Estimates for ideal, clean interfaces

Crystal; Theory; Remark; Work of separation [J/m²]
Pd (001) bonded to WB (112); estimated r2SCAN+rVV10; this method has passed no lab check, and failed one on pairs that react; 4.2
Pm-3m HoTl(110) on Fd-3m PrMg2(111); estimated r2SCAN+rVV10; -; 1.9